Surrogate-model predictions

{"compound": "4H-SiC", "system": "In on C's site next to interstitial F", "method": "ML-predicted HSE06", "complex binding energy, In_C(0) + F_i(+1) → In_C–F_i(+1) [eV]": 1.7}
{"compound": "diamond cubic Si", "system": "single Au atom replacing Si paired with the Pt_Si substitutional defect at nearest-neighbour distance", "method": "estimated HSE06", "binding energy (positive if they attract) (Au_Si(0) + Pt_Si(0) → Au_Si–Pt_Si(0)) [eV]": 1.48}
{"compound": "bixbyite In2O3", "system": "La on In's site next to interstitial O", "method": "ML-predicted HSE06", "binding energy (positive if they attract) (La_In(0) + O_i(-2) → La_In–O_i(-2)) [eV]": 0.63}
{"compound": "ZB GaAs", "system": "nearest-neighbor pair of a Ga vacancy and As at a Ga site", "method": "surrogate HSE06", "binding energy (positive if they attract) (As_Ga(+2) + v_Ga(-1) → As_Ga–v_Ga(+1)) [eV]": 0.99}
{"compound": "C", "space_group": "Fd-3m", "system": "interstitial Na and a single Si atom replacing C side by side", "method": "estimated HSE06", "binding energy, neutral complex from neutral partners [eV]": -0.18}
{"compound": "monoclinic HfO2", "system": "N on the O sublattice immediately neighbouring the Hf vacancy", "method": "surrogate HSE06", "fixed-charge binding energy for N_O(+1) + v_Hf(0) → N_O–v_Hf(+1) [eV]": 5.13}
{"compound": "rutile GeO2", "space_group": "P42/mnm", "system": "Cl at an O site paired with Fe in place of one Ge atom", "method": "estimated HSE06", "pair binding energy (Cl_O(+1) + Fe_Ge(-1) → Cl_O–Fe_Ge(0)) [eV]": 0.77}
{"compound": "wurtzite GaN", "system": "complex of substitutional Nb on the Ga sublattice and Nb at a Ga site", "method": "ML-predicted HSE06", "neutral complex dissociation energy [eV]": 0.76}
{"compound": "wurtzite AlN", "system": "Mo substituting for Al paired with an extra, interstitial Fe atom", "method": "ML-estimated HSE06", "defect-pair binding energy for Mo_Al(-2) + Fe_i(0) → Mo_Al–Fe_i(-2) [eV]": 1.26}
{"compound": "β-Ga2O3", "space_group": "C2/m", "system": "nearest-neighbour configuration of an extra Li atom between lattice sites and substitutional F on the O site", "method": "surrogate HSE06", "binding energy (positive if they attract) (Fermi level at mid-gap) [eV]": -0.39}
{"compound": "rhombohedral LaAlO3", "space_group": "R-3c", "system": "Mo_La substitutional defect as a nearest neighbour of a single Re atom replacing La", "method": "ML-predicted HSE06", "Fermi-level-dependent binding energy at the valence band's top [eV]": -1.09}
{"compound": "beta-Si3N4", "system": "Ge_Si-C_i pair", "method": "surrogate HSE06", "binding energy for all-neutral constituents [eV]": 0.27}
{"compound": "monoclinic ZrO2", "system": "Cl substituting for O next to S occupying one O site", "method": "surrogate HSE06", "energy released by the reaction Cl_O(+1) + S_O(+4) → Cl_O–S_O(+5) [eV]": 0.09}
{"compound": "MgO", "space_group": "Fm-3m", "system": "vacant Mg site next to S at a site normally held by O", "method": "ML-HSE06", "charge-neutral pair binding energy [eV]": 3.45}
{"compound": "wurtzite ZnO", "system": "Si on Zn's site next to interstitial Cr", "method": "ML-HSE06", "association energy for Si_Zn(+2) + Cr_i(+1) → Si_Zn–Cr_i(+3) [eV]": -0.95}
{"compound": "tetragonal SrTiO3", "system": "one Ga atom in place of a host Ti atom in the first coordination shell of K substituting for Sr", "method": "surrogate HSE06", "pair binding energy at total charge 0 [eV]": 0.17}
{"compound": "litharge-type SnO", "system": "fluorine replacing an oxygen atom paired with a C_i interstitial", "method": "ML-estimated HSE06", "binding energy at E_F = the valence band's top [eV]": -0.29}
{"compound": "crystalline InGaZnO4, with Ga and Zn ordered in rows", "system": "Ti-on-Zn substitution as a nearest neighbour of the Sc_Zn substitutional defect", "method": "estimated HSE06", "equilibrium binding energy at the conduction band's bottom [eV]": -0.5}
{"compound": "zinc-blende BN", "system": "nearest-neighbour configuration of the C_B substitutional defect and the Ta-on-B substitution", "method": "estimated HSE06", "defect-pair binding energy for C_B(0) + Ta_B(0) → C_B–Ta_B(0) [eV]": 1.82}
{"compound": "α-quartz SiO2", "system": "nearest-neighbour configuration of one O atom in an interstitial position and the F_i defect", "method": "ML-predicted HSE06", "defect-pair binding energy for F_i(-1) + O_i(0) → F_i–O_i(-1) [eV]": 0.91}
{"compound": "alpha-Ge", "system": "Zn_Ge substitutional defect next to the Sn-on-Ge substitution", "method": "surrogate HSE06", "binding energy (positive if they attract) (Sn_Ge(0) + Zn_Ge(-2) + h⁺ → Sn_Ge–Zn_Ge(-1)) [eV]": 0.1}
{"compound": "HfZrO4", "space_group": "Pc", "system": "Cd on Hf's site next to Li on Hf's site, an ordered alloy", "method": "ML-predicted HSE06", "charge-conserving binding energy for Cd_Hf(-1) + Li_Hf(0) → Cd_Hf–Li_Hf(-1) [eV]": 1.14}
{"compound": "ZnTe", "space_group": "F-43m", "system": "Sb-on-Zn substitution next to the O_Te substitutional defect", "method": "surrogate HSE06", "neutral-state association energy [eV]": 0.53}
{"compound": "fluorite CeO2", "system": "F_O-Cu_i pair", "method": "estimated HSE06", "binding energy (positive if they attract) (F_O(+1) + Cu_i(+2) → F_O–Cu_i(+3)) [eV]": -0.13}